Estimated by a model fitted to DFT

| compound | theory | remark | work of separation [J m⁻²] |
|---|---|---|---|
| I4/mmm WSi2(101) on R-3m NaYS2(0001) | ML-r2SCAN+rVV10 | this method failed a lab check: work of separation | 0.44 |
| orthorhombic TiGe2(010)/orthorhombic Cu2SnTe3(101) interface | ML-r2SCAN+rVV10 | - | 1.04 |
| TaN(11-20) [P-62m]/rock-salt TbAs(100) interface | ML-r2SCAN+rVV10 | - | 1.35 |
| fcc Pt(100)/tetragonal TaMoN(001) interface | ML-r2SCAN+rVV10 | - | 3.27 |